Predictions of a model fitted to DFT for possibly hypothetical materials (not first-principles results):

With ML-r²SCAN+rVV10, we obtain for ML MoSSe (S side down) in contact with Sb(01-12) a unrelaxed work of separation of 0.4 J/m². Calculations on Ba6Sr4Tl5Fe5F40 (P-1) with ML-r²SCAN yield a hole mass of 13 m_e.